Machine-learning estimates, not calculations

When AgAlS2(103) (I-42d) covered by NaCl(110) (Fm-3m) is calculated with estimated r2SCAN+rVV10, the work of separation is 0.5 J/m².
When PbS(111) (Fm-3m) covered by Sn(110) (I41/amd) is calculated with estimated r2SCAN+rVV10 (remark: this method failed a lab check: work of separation), the work of separation is 0.53 J/m².
When NiS(10-11) (R3m) covered by MoO2(010) (P21/c) is calculated with estimated r2SCAN+rVV10, the work of separation is 1.57 J/m².
We ran estimated r2SCAN+rVV10 on ScSe(100) (Fm-3m) covered by MgAu(111) (Pm-3m) and found that its work of separation is 1.23 J/m².
We ran estimated r2SCAN+rVV10 on Sr2PdO3(101) (Immm) covered by Li2Te(111) (Fm-3m) and found that its work of separation is 1.11 J/m².
When I4/mmm Mn3Ga(001) on Cmcm CrB(010) is calculated with estimated r2SCAN+rVV10, the work of separation is 4.62 J/m².
When I41/amd Sn(110) on I4/mmm Pa(110) is calculated with estimated r2SCAN+rVV10, the work of separation is 2.29 J/m².
When Cmcm BaPd(111) on Pnma ZrPtGe(001) is calculated with estimated r2SCAN+rVV10, the work of separation is 2.19 J/m².
We ran estimated r2SCAN+rVV10 on Cmcm Sr2Ta2O7(010) on P31c Si3N4(10-10) and found that its work of separation is 2.08 J/m².
When Zr3O(10-11) (R-3c) covered by YbSi2(10-11) (P6/mmm) is calculated with estimated r2SCAN+rVV10, the work of separation is 2.62 J/m².
We ran estimated r2SCAN+rVV10 on ZrTe(10-10) (P-6m2) covered by Y2C3(100) (I-43d) and found that its work of separation is 1.26 J/m².
When Hf5Si3(10-10) (P63/mcm) covered by ZrB2(10-11) (P6/mmm) is calculated with estimated r2SCAN+rVV10, the work of separation is 4.15 J/m².